Properties predicted by machine learning for real and hypothetical materials (not calculations).

crystal  symmetry  system  theory  valence band maximum below the vacuum level [eV]
NaLiCl2  P3m1  (10-12) surface  ML-r²SCAN+rVV10  7.1